To the reader: each result here is what a machine-learned model estimates the named functional would give, not a calculation or measurement. Some random noise has been added.

We consider the C-on-Ge substitution in the interfacial region of YPd3/Ge(100) (remark: an idealized interface), for which the ML-r²SCAN dopant segregation energy is about 1.1 eV.
When substitutional Ge on the Si site located at the Si(100)/La5Si3 boundary (remark: an idealized interface) is treated with ML-r²SCAN, the best-site segregation energy is -0.1 eV.
The short answer is that the ML-r²SCAN dopant segregation energy (positive if the dopant prefers the semiconductor interior to every interface site) for an extra N atom between lattice sites at the buried interface of LaC2 (relaxed from COD 4124622)-covered Si(100) (remark: an idealized interface) is about -3.7 eV.
Within ML-r²SCAN, the segregation energy (dopant energy at the best interface site minus that inside the semiconductor) for Te occupying one Si site at the junction of SrGe (relaxed from COD 2311053) and Si(110) (remark: an idealized interface) comes to about -3.1 eV.
According to ML-r²SCAN, the dopant segregation energy (best interface site relative to the semiconductor interior, negative if the interface is preferred) for one F atom in an interstitial position at the interface of Mg on Si(100) (remark: an idealized interface) equals -2.9 eV.
For a single Zn interstitial at the plane of contact between PtGe and Si(111) (remark: an idealized interface), the segregation energy (final minus initial energy as the dopant leaves the semiconductor interior for the best interface site) expected from ML-r²SCAN is about -2.0 eV.
Note on the Ga_Si substitutional defect at the interface between Er3Si5 (AlB2 type with ordered vacancies) and Si(110) (remark: an idealized interface): bulk-to-interface transfer energy (dopant energy at the best interface site minus that in the semiconductor) with ML-r²SCAN is -1.0 eV.
For the F interstitial at the interface between Rh2Sb and Si(100) (remark: an idealized interface), the bulk-to-interface transfer energy (dopant energy at the best interface site minus that in the semiconductor) expected from ML-r²SCAN is -1.0 eV.
The entry for Ga on a host lattice site at the V3Ge (relaxed from COD 1538974)/SiGe(110) interface (remark: an idealized interface) records the ML-r²SCAN energy of segregation (dopant at the optimal interface site minus dopant in the semiconductor) as -0.4 eV.
We consider the B_Si substitutional defect at the interface between CoSi and SiGe(110) (remark: an idealized interface), for which the ML-r²SCAN segregation energy (minimum dopant energy over interface sites minus its energy within the semiconductor) is -0.4 eV.
For reference, the ML-r²SCAN interfacial segregation energy (energy at the preferred interface site, taking the semiconductor interior as zero) for Sn at a site normally held by Si at the interface of Cr on SiGe(110) (remark: an idealized interface) is -0.1 eV.
